Learned estimates of DFT results for known or invented materials

ML-r2SCAN run on WRu on amorphous HfSiO4 (remark: a learned potential made the glass) finished: unrelaxed work of separation = 1.4 J/m²
ML-r2SCAN+rVV10 run on non-crystalline (BaO)0.83(Y2O3)0.17 (remark: a learned potential made the glass) finished: Young's modulus = 46 GPa
ML-r2SCAN run on CaYIn3NiN4O2 (R-3m, #166), neutral O-site vacancy (VO), in the oxygen-rich limit finished: formation energy = 4.9 eV
ML-r2SCAN+rVV10 run on non-crystalline (La2O3)0.39(Ta2O5)0.37(Nb2O5)0.24 (remark: a learned potential made the glass) finished: Young's modulus = 81 GPa
ML-r2SCAN run on HfCoRuIn (F-43m) finished: plasma frequency = 1.7 eV
ML-PBEsol run on Zr3Co2Au3 intermetallic (P-62m, #189) finished: G = 66 GPa
ML-HSE06 run on cesium thorium oxide Cs2ThO3 (Cmcm, #63), Cs antisite on the O site (CsO) (remark: further charges may be stable) finished: transition level ε(0/-) measured from the VBM = 4.2 eV
ML-r2SCAN+rVV10 with HSE06 band edges run on rhombohedral bismuth selenide (0001) with a kesterite CZTS(100) overlayer finished: valence-band offset (Cu2ZnSnS4 minus Bi2Se3) = -0.4 eV